A fitted model's guesses for possibly hypothetical materials

ML-r2SCAN+rVV10 gives Fe(110) on top of KBr(001) (remark: this method failed a lab check) a W_sep of 0.50 J m-2.
ML-r2SCAN+rVV10 with HSE06 band edges gives Pd(110) [Fm-3m] on top of C(111) [Fd-3m] (remark: this method failed a lab check) a Schottky barrier Φn of 4.20 eV.
ML-DFT-HSE06 predicts that cubic RbNiPO4·6H2O [F-43m, cubic] has an ε∞ of 2.28.
ML-DFT-r2SCAN predicts that tetragonal Sc2Cu4Lu3Al [P-4m2, tetragonal] has a bare plasma frequency ωpl of 3.21 eV.
ML-DFT-r2SCAN gives hexagonal YZrO2N [P63cm, hexagonal] an ε∞ of 5.25.
an ML model of a dielectric-dependent hybrid + SOC predicts that a NaTaO3/CaSnO3 heterostructure grown on K0.5Na0.5TaO3(001) (remark: this method failed a lab check) has a hole barrier from NaTaO3 into CaSnO3 of 0.55 eV.
ML-r2SCAN+rVV10 gives RuB2(001) [Pmmn] covered by Co2FeGa(110) [Fm-3m], fit 3 (remark: this method failed a lab check) a W_sep of 3.87 J m-2.
an ML model of a dielectric-dependent hybrid + SOC gives a β-Al1.25In0.25Ga0.5O3/β-Al0.5In0.25Ga1.25O3 heterostructure grown on β-Ga2O3(001) (remark: this method failed a lab check) a hole barrier from β-Al1.25In0.25Ga0.5O3 into β-Al0.5In0.25Ga1.25O3 of -0.28 eV.